Surrogate-model predictions

ML-DFT-HSE06 predicts that a Zn$_\text{Ge}$-C$_\text{i}$ pair in diamond-cubic Ge has a binding energy of the complex (neutral pair from neutral constituents, positive means attraction) of 1.55 eV.
ML-DFT-HSE06 gives interstitial H next to interstitial Li in wurtzite AlN (P63mc) a binding energy of the complex (H$_\text{i}^{•}$ + Li$_\text{i}^{•}$ -> (H$_\text{i}$–Li$_\text{i}$)$^{••}$, positive means attraction) of -0.31 eV.